# Estimates from a network trained on simulations (not simulated directly)

crystal & theory & remark & result \\
\hline
Ag(111) on YSi(010) (CrB structure) & ML-r2SCAN+rVV10 & this method failed a lab check & work of separation 1.80 J m-2 \\
C in Ir at 400 K & ML-DFT (r2SCAN) & - & ΔG$_{seg}$ at grain boundaries -1.24 eV \\
amorphous hafnium silicon yttrium oxide (Hf$_{0.49}$Si$_{0.31}$Y$_{0.2}$O$_{1.9}$) & ML-r2SCAN+rVV10 & a learned potential made the glass & elastic modulus (E) 112 GPa \\
crystalline Tl$_3$MgN$_4$ on top of a-Al$_2$O$_3$, with 4.5 O/nm² at the interface & ML-DFT (r2SCAN) & a learned potential made the glass & unrelaxed W$_{ad}$ 2.35 J m-2 \\